Machine-learning estimates, not calculations

compound  method  remark  work of separation W_sep [J m-2]
HfO₂(110) [Pca2₁]/Ag₂BaSnSe₄(001) [I222]  ML-estimated r2SCAN+rVV10  -  0.72
Zr₃Si(110) [P4₂/n]/AlP(110) [F4̄3m]  ML-estimated r2SCAN+rVV10  this method failed a lab check: work of separation  2.71
Tc(101̄0) [P6₃/mmc]/RuAl(100) [Pm3̄m]  ML-estimated r2SCAN+rVV10  -  5.34
SrO(100) [Fm3̄m]/Bi₄Ge₃O₁₂(100) [I4̄3d]  ML-estimated r2SCAN+rVV10  -  0.65
Fm-3m Au(100) on P-3m1 CaZn2As2(10-11)  ML-estimated r2SCAN+rVV10  this method failed a lab check: work of separation  1.27
MgBe₂N₂(0001) [P3̄m1]/Na₃P(101̄0) [P6₃/mmc]  ML-estimated r2SCAN+rVV10  -  0.25
PrHg(111) [Pm3̄m]/PbI₂(0001) [P6₃mc]  ML-estimated r2SCAN+rVV10  this method failed a lab check: work of separation  1.11
Fd-3m NdMg2(111) on C2/m MnPS3(001)  ML-estimated r2SCAN+rVV10  this method failed a lab check: work of separation  1.67
ZrO₂(110) [Fm3̄m]/LiTa₃O₈(110) [C2/c]  ML-estimated r2SCAN+rVV10  -  2.03
Pm-3m NbRh3(110) on I-42d CuInS2(110)  ML-estimated r2SCAN+rVV10  this method failed a lab check: work of separation  3.17
Fm-3m La(110) on R-3c Ni3C(11-23)  ML-estimated r2SCAN+rVV10  -  3.58
V₈N(100) [P4₂/mnm]/GaO₂H(100) [Pnma]  ML-estimated r2SCAN+rVV10  this method failed a lab check: work of separation  3.38
Cr₃C₂(001) [Pnma]/BiOBr(001) [P4/nmm]  ML-estimated r2SCAN+rVV10  this method failed a lab check: work of separation  0.84
PtCoO₂(011̄2) [R3̄m]/TaNi₂(001) [I4/mmm]  ML-estimated r2SCAN+rVV10  -  2.99
NiSi(011) [Pnma]/Hf₂N₂S(0001) [P3̄m1]  ML-estimated r2SCAN+rVV10  this method failed a lab check: work of separation  1.93
Y₃Ge₅(001) [Fdd2]/TbAs(100) [Fm3̄m]  ML-estimated r2SCAN+rVV10  -  1.19
La(100) [Fm3̄m]/GeO₂(011̄1) [P3₁21]  ML-estimated r2SCAN+rVV10  this method failed a lab check: work of separation  3.88
P21/c Pt5Se4(001) on Fm-3m Th(111)  ML-estimated r2SCAN+rVV10  -  2.79
Li(110) on ZrO2(001) (baddeleyite structure)  ML-estimated r2SCAN+rVV10  this method failed a lab check: a work of adhesion's change between two substrates  1.47
P4/nmm BiOI(001) on Fm-3m KCl(100)  ML-estimated r2SCAN+rVV10  -  0.18
Fm-3m ErSb(100) on F-43m SiC(100)  ML-estimated r2SCAN+rVV10  this method failed a lab check: work of separation  3
P63/mmc C(0001) on I-42d AgGaTe2(110)  ML-estimated r2SCAN+rVV10  this method failed a lab check: work of separation  0.21
YB₂(101̄0) [P6/mmm]/NbAu₂(101̄1) [P6/mmm]  ML-estimated r2SCAN+rVV10  -  3.94
Bi₂Se₃(0001) [R3̄m]/CdCN₂(011̄2) [R3̄m]  ML-estimated r2SCAN+rVV10  -  0.37
Bi(0001) [R3̄m]/AlN(0001)B [P6₃mc]  ML-estimated r2SCAN+rVV10  this method failed a lab check: work of separation  0.82
Sr₂Nb₅O₉(001) [P4/mmm]/PdTe(0001) [P6₃/mmc]  ML-estimated r2SCAN+rVV10  -  1.21
Mn₂Au(103) [I4/mmm]/TaSe₃(101̄) [P2₁/m]  ML-estimated r2SCAN+rVV10  -  1.13
TmMg(110) [Pm3̄m]/InTaO₄(010) [P2/c]  ML-estimated r2SCAN+rVV10  this method failed a lab check: work of separation  2.74
PrMg₂(110) [Fd3̄m]/Li(110) [Im3̄m]  ML-estimated r2SCAN+rVV10  -  1.33
CoAl(110) coating on YVO₄(100)  ML-estimated r2SCAN+rVV10  this method failed a lab check: a work of adhesion's change between two substrates  1
V(110) [Im3̄m]/MgAg(111) [Pm3̄m]  ML-estimated r2SCAN+rVV10  -  2.77
Tl(0001) on Pd2Si(11−21) (Fe2P structure)  ML-estimated r2SCAN+rVV10  this method has passed no lab check, and failed one on pairs that react  1.51